Within ML-HSE06 hybrid DFT, substitutional aluminum on the scandium site (AlSc) in MgSc<sub>2</sub>TiS<sub>6</sub> (magnesium scandium titanium sulfide) (space group R-3) (remark: further charges may be stable) is found to have a transition level above valence band (+1/0) of 0.01 eV.
Within ML-HSE06 hybrid DFT, F on O's site in LaV2O6(IO3) (space group Pbcm) (remark: further charges may be stable) is found to have a transition level above valence band (+1/0) of 2.89 eV.
Substitutional oxygen on the phosphorus site (OP) in NaP (sodium monophosphide) (space group P2<sub>1</sub>2<sub>1</sub>2<sub>1</sub>) was studied in ML-r2SCAN with HSE06 band edges (remark: further charges may be stable), where its transition level above valence band (+1/0) equals 0.35 eV.
A native magnesium interstitial (Mg<sub>i</sub>) in Mg<sub>9</sub>Zn<sub>5</sub>Cd<sub>6</sub>Se<sub>20</sub> (magnesium zinc cadmium selenide) (space group C2/c) was studied in ML-HSE06 hybrid DFT (remark: further charges may be stable), where its transition level above valence band (+1/0) equals 2.49 eV.
Within ML-DD-RSH-CAM, hydrogen at an interstitial site (H<sub>i</sub>) in LuVO<sub>4</sub> (lutetium orthovanadate) (space group I4<sub>1</sub>/amd) (remark: further charges may be stable) is found to have a transition level above valence band (+1/0) of 3.34 eV.
A native nitrogen interstitial (N<sub>i</sub>) in LaPr<sub>2</sub>AlN<sub>4</sub> (lanthanum praseodymium aluminum nitride) (space group Ima2) was studied in ML-r2SCAN with HSE06 band edges (remark: further charges may be stable; 4f levels left out), where its transition level above valence band (+1/0) equals 0.77 eV.
La on Sr's site in Sr7GeN6 (space group Pbcn) was studied in ML-HSE06 hybrid DFT (remark: further charges may be stable), where its transition level above valence band (+1/0) equals 2.19 eV.
Pr on Sr's site in SrCa2Ga4Te2PbSe6 (space group P3m1) was studied in ML-r2SCAN+rVV10 with HSE06 band edges (remark: further charges may be stable; 4f levels left out), where its transition level above valence band (+1/0) equals 0.98 eV.
C on O's site in CaGeO3 (space group Pnma) was studied in ML-r2SCAN with HSE06 band edges (remark: further charges may be stable), where its transition level above valence band (+1/0) equals 2.74 eV.
A native strontium interstitial (Sr<sub>i</sub>) in SrCa<sub>3</sub>Si<sub>2</sub> (strontium calcium silicide) (space group Pmc2<sub>1</sub>) was studied in ML-r2SCAN with HSE06 band edges (remark: further charges may be stable), where its transition level above valence band (+1/0) equals 0.80 eV.
Within ML-r2SCAN+rVV10 with HSE06 band edges, a silver-site vacancy (VAg) in BaYAgS<sub>3</sub> (barium yttrium silver sulfide) (space group P2<sub>1</sub>/m) (remark: further charges may be stable) is found to have a transition level above valence band (+1/0) of 0.13 eV.
Within ML-DD-RSH-CAM, a native rubidium interstitial (Rb<sub>i</sub>) in Rb<sub>2</sub>BaP<sub>4</sub>O<sub>12</sub> (space group I-4) (remark: further charges may be stable) is found to have a transition level above valence band (+1/0) of 8.97 eV.
Substitutional selenium on the sulfur site (SeS) in arsenopyrite (iron arsenic sulfide) was studied in ML-r2SCAN with HSE06 band edges (remark: further charges may be stable), where its transition level above valence band (+1/0) equals 0.43 eV.
Substitutional fluorine on the oxygen site (FO) in BiAlO<sub>3</sub> (bismuth aluminum oxide) (space group R3c) was studied in ML-HSE06 hybrid DFT (remark: further charges may be stable), where its transition level above valence band (+1/0) equals 4.09 eV.
Within ML-HSE06 hybrid DFT, Sb on Ge's site in Sn7GeO16 (space group Immm) (remark: further charges may be stable) is found to have a transition level above valence band (+1/0) of 2.87 eV.
Within ML-r2SCAN with HSE06 band edges, substitutional magnesium on the copper site (MgCu) in CuInO<sub>2</sub> (copper indium oxide) (space group P6<sub>3</sub>/mmc) (remark: further charges may be stable) is found to have a transition level above valence band (+1/0) of 1.58 eV.
A native potassium interstitial (K<sub>i</sub>) in Ruddlesden-Popper K<sub>3</sub>Zn<sub>2</sub>F<sub>7</sub> was studied in ML-HSE06 hybrid DFT (remark: further charges may be stable), where its transition level above valence band (+1/0) equals 6.71 eV.
Within ML-r2SCAN with HSE06 band edges, a native hafnium interstitial (Hf<sub>i</sub>) in SrHfO<sub>3</sub> (strontium hafnate) (space group R-3c) (remark: further charges may be stable) is found to have a transition level above valence band (+1/0) of 5.08 eV.
Within ML-HSE06 hybrid DFT, hydrogen at an interstitial site (H<sub>i</sub>) in Cs<sub>2</sub>MnSiS<sub>4</sub> (space group Fddd) (remark: further charges may be stable) is found to have a transition level above valence band (+1/0) of 1.77 eV.
Within ML-HSE06 hybrid DFT, substitutional palladium on the cadmium site (PdCd) in Cd<sub>4</sub>TeSe<sub>3</sub> (space group P-43m) (remark: further charges may be stable) is found to have a transition level above valence band (+1/0) of 0.12 eV.
A tin-on-tellurium antisite defect (SnTe) in SrSnTe<sub>2</sub> (strontium tin telluride) (space group C2/m) was studied in ML-DD-RSH-CAM (remark: further charges may be stable), where its transition level above valence band (+1/0) equals 0.38 eV.
Pr on Ba's site in Ba2Si5N8 (space group Pmn21) was studied in ML-HSE06 hybrid DFT (remark: further charges may be stable; 4f levels left out), where its transition level above valence band (+1/0) equals 3.49 eV.
Substitutional silicon on the aluminum site (SiAl) in Hg<sub>5</sub>Al<sub>2</sub>Te<sub>8</sub> (mercury aluminum telluride) (space group I-4m2) was studied in ML-HSE06 hybrid DFT (remark: further charges may be stable), where its transition level above valence band (+1/0) equals 0.99 eV.
Cl on O's site in InGeO3 (space group P-31m) was studied in ML-HSE06 hybrid DFT (remark: further charges may be stable), where its transition level above valence band (+1/0) equals 2.78 eV.